formula; space group; case; method; vacuum work function [eV]
LuAl2; Imma; (112) facet; ML-r2SCAN; 4.00
Ta2Mn; I4/mmm; (101) facet; ML-r2SCAN; 3.86
Zr5Si3P; P6_3/mcm; (10-12) facet; ML-r2SCAN; 3.64
Pb3Ge; P-4m2; (100) facet; ML-r²SCAN+rVV10; 4.03